Properties predicted by machine learning for known or invented materials.

ML-r²SCAN+rVV10 with HSE06 band edges run on BiIn3S4 (Cc, No. 9), interstitial H atom (H_i) (remark: further charges may be stable) finished: transition level above valence band (+1/0) = 1.18 eV
ML-r²SCAN+rVV10 with HSE06 band edges run on ZnSiS3 (P21/c), Si on Zn's site (remark: further charges may be stable) finished: transition level above valence band (+1/0) = 1.74 eV
ML-r²SCAN+rVV10 with HSE06 band edges run on LaBi3S8 (Cm), F on S's site (remark: further charges may be stable) finished: transition level above valence band (+1/0) = 1.44 eV
ML-r²SCAN with HSE06 band edges run on Sr3CaSi2 (Ibam, No. 72), Ca interstitial (Ca_i) (remark: further charges may be stable) finished: transition level above valence band (+1/0) = 0.72 eV
ML-hybrid DFT (HSE06) run on MgCO3 (R-3c, No. 167), interstitial H atom (H_i) (remark: further charges may be stable) finished: transition level above valence band (+1/0) = 4.16 eV
ML-DD-RSH-CAM run on AuPS4 (P-1, No. 2), Y substituting for Au (Y_Au) (remark: further charges may be stable) finished: transition level above valence band (+1/0) = 0.38 eV
ML-r²SCAN+rVV10 with HSE06 band edges run on CdAl4As4Te (I-4, No. 82), Mg substituting for Al (Mg_Al) (remark: further charges may be stable) finished: transition level above valence band (+1/0) = 0.06 eV
ML-r²SCAN with HSE06 band edges run on SrMoO4 (P21/c, No. 14), La substituting for Sr (La_Sr) (remark: further charges may be stable) finished: transition level above valence band (+1/0) = 4.76 eV
ML-r²SCAN with HSE06 band edges run on Li2NiO2F (C2/m), In on Li's site (remark: further charges may be stable) finished: transition level above valence band (+1/0) = 1.82 eV
ML-hybrid DFT (HSE06) run on Ba3GaN3 (P63/m, No. 176), Ga interstitial (Ga_i) (remark: further charges may be stable) finished: transition level above valence band (+1/0) = 1.11 eV
ML-hybrid DFT (HSE06) run on CsNa2BO3 (Pmmn), interstitial B (remark: further charges may be stable) finished: transition level above valence band (+1/0) = 3.04 eV
ML-r²SCAN with HSE06 band edges run on Mg2TaN3 (C2/m, No. 12), O substituting for N (O_N) (remark: further charges may be stable) finished: transition level above valence band (+1/0) = 2.12 eV
ML-r²SCAN with HSE06 band edges run on MoRu2N12 (Pbcn, No. 60), O substituting for N (O_N) (remark: further charges may be stable) finished: transition level above valence band (+1/0) = 1.10 eV
ML-r²SCAN with HSE06 band edges run on SrVTeO6 (P-31c, No. 163), Te monovacancy (v_Te) (remark: further charges may be stable) finished: transition level above valence band (+1/0) = 1.20 eV
ML-r²SCAN with HSE06 band edges run on Mn2Ge (Fm-3m, No. 225), P substituting for Mn (P_Mn) (remark: further charges may be stable) finished: transition level above valence band (+1/0) = 0.65 eV
ML-r²SCAN+rVV10 with HSE06 band edges run on Be2TeSe (P3m1, No. 156), Zn substituting for Be (Zn_Be) (remark: further charges may be stable) finished: transition level above valence band (+1/0) = 0.01 eV
ML-DD-RSH-CAM run on Sr2CdWO6 (P21/c, No. 14), O interstitial (O_i) (remark: further charges may be stable) finished: transition level above valence band (+1/0) = 2.02 eV
ML-hybrid DFT (HSE06) run on Cd2TeS (I-42d, No. 122), In substituting for Cd (In_Cd) (remark: further charges may be stable) finished: transition level above valence band (+1/0) = 1.66 eV
ML-r²SCAN+rVV10 with HSE06 band edges run on CaLaAuSSe2 (Cmcm), W on La's site (remark: further charges may be stable) finished: transition level above valence band (+1/0) = 1.07 eV
ML-r²SCAN with HSE06 band edges run on Y3AlO6 (Cmc21, No. 36), Te substituting for O (Te_O) (remark: further charges may be stable) finished: transition level above valence band (+1/0) = 1.85 eV
ML-hybrid DFT (HSE06) run on Pt3Sb2S8 (P-3m1, No. 164), S interstitial (S_i) (remark: further charges may be stable) finished: transition level above valence band (+1/0) = 0.46 eV
ML-hybrid DFT (HSE06) run on ScAlN2 (Pmc21, No. 26), N monovacancy (V_N) (remark: further charges may be stable) finished: transition level above valence band (+1/0) = 2.95 eV
ML-hybrid DFT (HSE06) run on Zr2FeNiSb2 (R3m, No. 160), Sb interstitial (Sb_i) (remark: further charges may be stable) finished: transition level above valence band (+1/0) = 0.83 eV
ML-hybrid DFT (HSE06) run on AgInS2 (I-42d, No. 122), In on the S site (In_S) (remark: further charges may be stable) finished: transition level above valence band (+1/0) = 1.25 eV